At the ML-DFT-r2SCAN level, a dilute Ca solute in Zr (P63/mmc) shows a heat of solution from its element of 1.10 eV.
At the ML-HSEsol level, B3AsO6 (P213) shows an electronic permittivity of 2.35.
According to ML-r²SCAN+rVV10, Cs2TeO2 (Cmc21) has a mean electron mass of 1.27 m_e.
According to ML-r²SCAN+rVV10 with HSE06 band edges, trigonal ZrS2(0001) deposited on HfO2(010) (Pbca) has a valence offset (film less substrate) of 1.61 eV.
According to ML-r²SCAN+rVV10, monolayer InSe on MoSi2(110) has a unrelaxed work of separation of 0.79 J/m².
According to an ML model of a dielectric-dependent hybrid + SOC, the interface of β-Al1.25In0.25Ga0.5O3 with β-Al0.5In0.25Ga1.25O3, strained to β-Ga2O3 (001) (remark: this method failed a lab check) has a hole barrier from the first layer into the second of -0.28 eV.
According to ML-r²SCAN+rVV10, Ga2Li2SiSe6 (Fdd2) has a mean electron mass of 0.56 m_e.
According to ML-DFT-r2SCAN, Cu2KPS4 (Pmn21) has a static permittivity of 8.3.
According to ML-HSE06 + SOC, the interface of CdS0.4375Se0.4375Te0.125 with InAs, strained to InP (001) (remark: this method failed a lab check) has an electron barrier from the first layer into the second of -0.23 eV.
At the ML-r²SCAN+U level, dolomite-type CaCoC2O6 (remark: without LO-TO splitting) shows a top optical phonon of 1420 cm-1.
At the ML-r²SCAN+rVV10 level, the (130) surface of NaGe3Te4 (Cmmm) shows a surface energy of 0.31 J/m2.
According to an ML model of a dielectric-dependent hybrid + SOC, the interface of Ba0.5Ca0.5Zr0.25Sn0.75O3 with La0.5Bi0.5InO3, strained to AgNbO3 (001) (remark: this method failed a lab check) has an electron barrier from the first layer into the second of 0.20 eV.
At the ML-DFT-r2SCAN level, a crystalline MnZrN2/amorphous HfO2 stack, with 2 interfacial O atoms per nm² (remark: a learned potential made the glass; this method failed a lab check) shows an effective work function of 4.29 eV.
At the ML-DFT-r2SCAN level, HgSr2Ge (Fm-3m) (temperature: 300) shows a mean lattice thermal conductivity with one isotope of each element at 300 K by the Boltzmann equation in r2SCAN of 0.90 W/(m K).
According to ML-r²SCAN+rVV10, Na2MgCl4 (Fd-3m) has a hole mass of 3.8 m_e.
According to ML-DFT-r2SCAN, the (100) face of Yb2BaSe4 (Pnma) has a work function of 4.26 eV.
According to ML-DFT-r2SCAN, a largely disordered TcMg/amorphous Al2O3 stack, with 2 interfacial O atoms per nm² (remark: a learned potential made the glass; this method failed a lab check) has an effective work function of 3.45 eV.
At the ML-r²SCAN+U+rVV10 level, the (101) face of MnMgRb2Cl6 (P-1) shows a surface energy of 0.34 J/m2.
According to ML-r²SCAN+rVV10, amorphous Zn–In–Ge–Si–O (27.8 at.% Zn, 9.3 at.% In, 5.3 at.% Ge, 1.8 at.% Si and 55.8 at.% O) (remark: a learned potential made the glass) has a Young's modulus of 92 GPa.
At the ML-DD-r²SCANH with spin-orbit coupling level, Ga2InN3 (Cmc21) shows an estimated band gap of 2.46 eV.
At the ML-DFT-r2SCAN level, Sr and Sb on each other's sites in Sr2Sb2O7 (P-1) (charge: 0) shows an energy to exchange two nearby atoms of 3.70 eV.
At the ML-DFT-r2SCAN level, the (210) face of AlNiCoHf (F-43m) shows a work function of 3.97 eV.
At the ML-DFT-r2SCAN level, AlHf4Ni5 (P4/mmm) shows a shear modulus of 49 GPa.
According to ML-r²SCAN+rVV10, Pt(001) on Zr-ended Zr2SnC(0001) (211 MAX structure) (remark: this method failed a lab check) has a work of separation of 6.10 J/m².
According to ML-r²SCAN+rVV10, amorphous HfTeSe (atomic ratio Hf:Te:Se = 28:49:23) (remark: a learned potential made the glass) has a density of 7.08 g/cm³.
According to ML-DFT-r2SCAN, IrSn2 on a Ga2AsSb(110) substrate has an interface energy of 0.71 J/m².
According to ML-DFT-r2SCAN, ScAuS2 (R-3m) has an electronic permittivity by r2SCAN of 7.09.
According to an ML model of the study of a defect (r²SCAN+rVV10, against HSE06's band edges, with one trapped carrier's self-interaction removed), Ni on Zn's site in ZnInAsSe (R3m) (remark: further charges may be stable) has a defect's formation energy in mid-gap, under the growth that favours it of 0.92 eV.
According to ML-DFT-r2SCAN, the (113) face of Pd9Fe2Mg (P4/mmm) has a surface energy of 1.65 J/m2.
According to ML-DFT-HSE06, amorphous Si–La–O–N (27.5 at.% Si, 10.7 at.% La, 43.3 at.% O and 18.5 at.% N) (remark: a learned potential made the glass) has an estimated gap with tail states of 4.46 eV.
According to ML-DFT-HSE06, ScCu2P2 (Cmcm) has an estimated band gap of 0.00 eV.
According to ML-HSE06 + SOC, the interface of GaAs0.625Sb0.375 with Al0.4375Ga0.5625As, strained to GaAs0.625P0.375 (001) (remark: this method failed a lab check) has a hole barrier from the first layer into the second of 0.85 eV.